# A fitted model's guesses for materials that may not exist (not simulated directly)

We ran ML-r2SCAN+rVV10 on Al(111) deposited on SnO2(100) (remark: this method failed a lab check) and found that its work of separation is 2.65 J/m^2.